This document contains no calculations or measurements, only machine-learned estimates of what each named method would give. Some random noise has been added.

The interfacial segregation energy (energy at the preferred interface site, taking the semiconductor interior as zero) obtained with ML-estimated r2SCAN for an interface between Lu and SiGe(001) containing the Nb interstitial (remark: an idealized interface) is about -1.1 eV.
The ML-estimated HSE06 result for the total binding energy (energy released on assembling the neutral cluster from isolated neutral defects) of the vacancy-centred Sn3SbV cluster in Ge (Fd-3m) is about 3.5 eV.
In the ML-estimated r2SCAN description of Ge occupying one Si site at the Si(110) face beneath a layer of Ir (remark: an idealized interface), the interfacial dopant segregation energy is -0.1 eV.
This section concerns the Co(0001)/X1 oxyorthosilicate-type La2SiO5(100) interface after the addition of 4.8 C atoms per square nanometre (remark: this method failed a lab check: a work of adhesion's change between two substrates), whose interfacial work of separation (both surfaces relaxed, impurity retained by the one that binds it more strongly) in ML-estimated r2SCAN+rVV10 is 1.00 J/m2.
Next is one F atom in an interstitial position at the junction of amorphous Y2Zr2O7 and Si3Ge(001) (remark: an idealized interface; a learned potential made the glass), where ML-estimated r2SCAN puts the segregation energy (minimum dopant energy over interface sites minus its energy within the semiconductor) at -1.68 eV.
The ML-estimated r2SCAN number for the dopant segregation energy (positive if the dopant prefers the semiconductor interior to every interface site) of an extra Pd atom between lattice sites at the Si(001) face beneath a layer of Ti2Cu3 (remark: an idealized interface) is about -2.3 eV.
For Ru at an interstitial site trapped by a dopant-vacancy complex of composition B2V in Si (remark: all defects neutral), the ML-estimated HSE06 incremental interstitial binding energy is about 4.3 eV.
For a substitutional C atom at the CaGe (CrB type)/Si(110) interface (remark: an idealized interface), the segregation energy (best interface site versus semiconductor bulk, negative values favour pile-up) at the ML-estimated r2SCAN level of theory is -0.40 eV.
